Estimated by a model fitted to DFT

We ran surrogate r2SCAN+rVV10 on a TiSi<sub>2</sub>(010) [Fddd]/cubic HfO<sub>2</sub>(111) junction (remark: this method failed a lab check: work of separation) and found that its ideal work of separation (W<sub>sep</sub>) is 1.11 J m-2.
We ran surrogate r2SCAN+rVV10 on a hexagonal Re(0001)/cubic Nb<sub>3</sub>Te(111) junction and found that its ideal work of separation (W<sub>sep</sub>) is 4.18 J m-2.